## SrAgIn2Al in I-4m2
ML-r2SCAN results
bulk modulus divided by modulus of rigidity: 2.4

## Pb2ZrO5 in P21
ML-r2SCAN results
bulk modulus divided by modulus of rigidity: 2.2

## Bi₂GaO₆ in P2₁
ML-r²SCAN+U results
bulk modulus divided by modulus of rigidity: 2.3

## Y4TeSe2S in P2/m
ML-r2SCAN results
bulk modulus divided by modulus of rigidity: 2.0

## BiAlV₃ in I4/mmm
ML-r2SCAN results
bulk modulus divided by modulus of rigidity: 1.4

## germanium monosulfide (GeS) in P6₃/mmc
ML-r²SCAN+rVV10 results
bulk modulus divided by modulus of rigidity: 1.6

## Sr3Zr3Mn4Co2As12 in P1
ML-r2SCAN results
bulk modulus divided by modulus of rigidity: 1.8

## RuSrP in P4/nmm
ML-r²SCAN+rVV10 results
bulk modulus divided by modulus of rigidity: 1.5

## Sb₄SiSe₇ in P-3m1
ML-r²SCAN+rVV10 results
bulk modulus divided by modulus of rigidity: 1.6

## ReZr₃B₇ in Cmcm
ML-r2SCAN results
bulk modulus divided by modulus of rigidity: 1.22

## VCuCoHf in F-43m
ML-r2SCAN results
bulk modulus divided by modulus of rigidity: 2.5

## Tm₃Tb₃Te₂S₂ in I4mm
ML-r2SCAN results
bulk modulus divided by modulus of rigidity: 1.8

## Pd₄ScCa₃ in P4/mmm
ML-r2SCAN results
bulk modulus divided by modulus of rigidity: 2.5

## AuIrTa in P4/nmm
ML-r2SCAN results
bulk modulus divided by modulus of rigidity: 3.2

## Hg2Pt3O8 in R-3m
ML-r2SCAN results
bulk modulus divided by modulus of rigidity: 4.0

## RhNiCr₂ in P4/mmm
ML-r2SCAN results
bulk modulus divided by modulus of rigidity: 1.6

## N₅Ge₂ in R-3m
ML-r2SCAN results
bulk modulus divided by modulus of rigidity: 2.1

## Al₄PtNi in P4/mmm
ML-r2SCAN results
bulk modulus divided by modulus of rigidity: 2.7

## La₂SCl₄ in R-3m
ML-r2SCAN results
bulk modulus divided by modulus of rigidity: 2.5

## PtScSb in F-43m
ML-r2SCAN results
bulk modulus divided by modulus of rigidity: 2.1

## Sc5Sn4V in P4/mmm
ML-r2SCAN results
bulk modulus divided by modulus of rigidity: 1.7

## Zn₂Cu₂Eu₃S₄ in P-3m1
ML-r2SCAN results
bulk modulus divided by modulus of rigidity: 1.8

## Zn4Cu3TiO9 in Pm-3n
ML-r2SCAN results
bulk modulus divided by modulus of rigidity: 3.3

## Ba3Cu4Si4 in C2/m
ML-r2SCAN results
bulk modulus divided by modulus of rigidity: 2.1

## Al₂CeLaBaGe₂ in C2/m
ML-r2SCAN results
bulk modulus divided by modulus of rigidity: 1.5

## Y2PaRu2 in Fdd2
ML-r2SCAN results
bulk modulus divided by modulus of rigidity: 3.5

## Al₂Pd₃CrLa₂ in P3m1
ML-r2SCAN results
bulk modulus divided by modulus of rigidity: 2.9

## YCu2Ni5 in Immm
ML-r2SCAN results
bulk modulus divided by modulus of rigidity: 2.4

## Zn8SiGePd5PtRh2 in P-6m2
ML-r2SCAN results
bulk modulus divided by modulus of rigidity: 3.7

## YPd2Ni in Fm-3m
ML-r2SCAN results
bulk modulus divided by modulus of rigidity: 3.5

## MnSb4Se7 in Cm
ML-r²SCAN+rVV10 results
bulk modulus divided by modulus of rigidity: 1.8

## Nb₃In₂Ge₂Ru₁₀Pt₃ in Pmma
ML-r2SCAN results
bulk modulus divided by modulus of rigidity: 2.2